Estimates for ideal, clean interfaces

## MoP (10-11) on a Mn2Au (103) substrate
ML-estimated r2SCAN+rVV10 results
work of separation: 3 J/m²

## LaOF (001) on a SrO2 (001) substrate
ML-estimated r2SCAN+rVV10 results
work of separation: 0.81 J/m²

## PtSn (10-11) on a SnTe (100) substrate
ML-estimated r2SCAN+rVV10 results
remark: this method failed a lab check: work of separation
work of separation: 1.6 J/m²

## Fd-3m HfW2(100) on Fd-3m Si(110)
ML-estimated r2SCAN+rVV10 results
remark: this method failed a lab check: work of separation
work of separation: 4.46 J/m²

## P6/mmm ScB2(0001) on P63/mcm Sc5Ge3(0001)
ML-estimated r2SCAN+rVV10 results
work of separation: 4.52 J/m²

## Sr(111) on Al2O3(100) (β-gallia structure)
ML-estimated r2SCAN+rVV10 results
remark: this method failed a lab check: a work of adhesion's change between two substrates
work of separation: 0.42 J/m²

## Pb (110) on a Cu2CdSiTe4 (110) substrate
ML-estimated r2SCAN+rVV10 results
remark: this method failed a lab check: work of separation
work of separation: 0.7 J/m²

## Pm-3m YbHg(111) on Im-3m Fe(100)
ML-estimated r2SCAN+rVV10 results
work of separation: 2.14 J/m²

## ZrSiS (001) on a LaMg (100) substrate
ML-estimated r2SCAN+rVV10 results
work of separation: 1.67 J/m²

## Ag2BaGeS4 (001) on a Ba2HfS4 (001) substrate
ML-estimated r2SCAN+rVV10 results
work of separation: 0.59 J/m²

## TmMg (100) on a Nb3Se4 (10-10) substrate
ML-estimated r2SCAN+rVV10 results
work of separation: 2.24 J/m²

## Ru5Si3 (010) on a GaAs (100) substrate
ML-estimated r2SCAN+rVV10 results
remark: this method failed a lab check: work of separation
work of separation: 2.44 J/m²

## Gd2BiO2 (001) on a LaCuO2 (01-12) substrate
ML-estimated r2SCAN+rVV10 results
remark: this method failed a lab check: work of separation
work of separation: 1.6 J/m²

## NaBr (100) on a rhombohedral InSe (0001) substrate
ML-estimated r2SCAN+rVV10 results
work of separation: 0.18 J/m²

## TiGa3 (001) on a cubic CdS (100) substrate
ML-estimated r2SCAN+rVV10 results
remark: this method failed a lab check: work of separation
work of separation: 1.78 J/m²

## BaSe (100) on a TlF (100) substrate
ML-estimated r2SCAN+rVV10 results
work of separation: 0.32 J/m²

## TaNi3 (010) on an AuSn (0001) substrate
ML-estimated r2SCAN+rVV10 results
work of separation: 3.48 J/m²

## ZnSe (111)B on a trigonal La2O3 (0001) substrate
ML-estimated r2SCAN+rVV10 results
work of separation: 0.61 J/m²

## CuTe (001) on a SrCaSi (001) substrate
ML-estimated r2SCAN+rVV10 results
remark: this method failed a lab check: work of separation
work of separation: 1.08 J/m²

## Cs2S (001) on a ScF3 (100) substrate
ML-estimated r2SCAN+rVV10 results
work of separation: 0.36 J/m²

## Fm-3m KF(100) on F-43m BeSe(110)
ML-estimated r2SCAN+rVV10 results
work of separation: 0.23 J/m²

## Fd-3m LaRu2(100) on Fm-3m KF(100)
ML-estimated r2SCAN+rVV10 results
remark: this method failed a lab check: work of separation
work of separation: 0.59 J/m²

## P63mc MoN(10-10) on P42/n Zr3Si(100)
ML-estimated r2SCAN+rVV10 results
work of separation: 4.04 J/m²

## Ir3Si (001) on a Rh (100) substrate
ML-estimated r2SCAN+rVV10 results
work of separation: 6.06 J/m²